Estimates for ideal, clean interfaces

When hexagonal RhTe(10-10) on top of hexagonal LaGa2(10-12) is calculated with estimated r2SCAN+rVV10, the W_sep is 1.6 J/m^2.
When cubic Ir(110) on top of tetragonal TiAl(101) is calculated with estimated r2SCAN+rVV10, the W_sep is 5.6 J/m^2.
We ran estimated r2SCAN+rVV10 on cubic LaPt2(110) on top of hexagonal LiO(10-12) (remark: this method failed a lab check: work of separation) and found that its W_sep is 3.6 J/m^2.
When tetragonal SrTiN2(001) on top of tetragonal LaCuOS(001) is calculated with estimated r2SCAN+rVV10, the W_sep is 2.2 J/m^2.
We ran estimated r2SCAN+rVV10 on cubic Pd(100) on top of orthorhombic Co2Si(001) and found that its W_sep is 4.1 J/m^2.
We ran estimated r2SCAN+rVV10 on cubic NbN(100) on top of TiO2(100) [P4_2/mnm] (remark: this method failed a lab check: work of separation) and found that its W_sep is 1.4 J/m^2.
When hexagonal TaGe2(0001) on top of trigonal Ag2BaS2(0001) is calculated with estimated r2SCAN+rVV10 (remark: this method failed a lab check: work of separation), the W_sep is 1.2 J/m^2.
We ran estimated r2SCAN+rVV10 on orthorhombic Bi2GeO5(100) on top of cubic GaAs(110) and found that its W_sep is 1.1 J/m^2.
When tetragonal ThCl4(101) on top of orthorhombic BaSiO3(001) is calculated with estimated r2SCAN+rVV10, the W_sep is 0.5 J/m^2.
We ran estimated r2SCAN+rVV10 on tetragonal Mo3B2(100) on top of tetragonal Ti5Se4(110) and found that its W_sep is 2.4 J/m^2.
We ran estimated r2SCAN+rVV10 on cubic PdAs2(100) on top of cubic PrCd(100) and found that its W_sep is 2.8 J/m^2.
We ran estimated r2SCAN+rVV10 on cubic HoNiSb(110) on top of tetragonal CoF2(100) and found that its W_sep is 1.5 J/m^2.